Formula, Symmetry, System, Method, Work function φ [eV]
LiAl3 intermetallic, P6_3/mmc, (10-10)-oriented surface, ML-r²SCAN, 3.74